ML-r2SCAN+rVV10 gives amorphous Al40Si32Sr17Mg11 oxide (remark: a learned potential made the glass) a ΔE_form of -3.2 eV per atom.
ML-r2SCAN+rVV10 predicts that melt-quenched amorphous SiO2-Ta2O5-TiO2-P2O5 (23.7 mol% TiO2, 16 mol% Ta2O5 and 2.4 mol% P2O5, balance SiO2) (remark: a learned potential made the glass) has a ΔE_form of -3.0 eV per atom.